Estimates for ideal, clean interfaces

Compound; Theory; Remark; Result
TaNi3(010) with a ZrGe(001) overlayer; ML-r²SCAN+rVV10; -; ideal work of separation (W_sep) 3.58 J/m2
I4/mmm In(001) on P42/mnm MoO2(100); ML-r²SCAN+rVV10; -; ideal work of separation (W_sep) 0.75 J/m2
Mo3Ga(110) with a Ti2C(110) overlayer; ML-r²SCAN+rVV10; -; ideal work of separation (W_sep) 4.26 J/m2
PrCd(110) with a fcc Co(100) overlayer; ML-r²SCAN+rVV10; -; ideal work of separation (W_sep) 3.07 J/m2
NdPt2(100) with a Pt(111) overlayer; ML-r²SCAN+rVV10; -; ideal work of separation (W_sep) 3.85 J/m2
I4/mmm ZrH2(101) on P4mm BaTiO3(100); ML-r²SCAN+rVV10; this method failed a lab check: work of separation; ideal work of separation (W_sep) 1.71 J/m2
InGaO3(0001) with a TbAs(100) overlayer; ML-r²SCAN+rVV10; this method failed a lab check: work of separation; ideal work of separation (W_sep) 1.21 J/m2
Pm-3m YbIn(100) on Fm-3m K2Se(110); ML-r²SCAN+rVV10; this method failed a lab check: work of separation; ideal work of separation (W_sep) 0.82 J/m2
I4/mmm K2MgH4(001) on P42/mnm GeO2(100); ML-r²SCAN+rVV10; -; ideal work of separation (W_sep) 0.53 J/m2
CaMg2As2(0001) with a Zr3AlN(001) overlayer; ML-r²SCAN+rVV10; this method failed a lab check: work of separation; ideal work of separation (W_sep) 1.43 J/m2
Be(0001)/O-terminated PtCoO2(0001); ML-r²SCAN+rVV10; this method has passed no lab check, and failed one on pairs that react; separation work 3.94 J/m2
In2Si2O7(110) with a HoRh(100) overlayer; ML-r²SCAN+rVV10; this method failed a lab check: work of separation; ideal work of separation (W_sep) 3.14 J/m2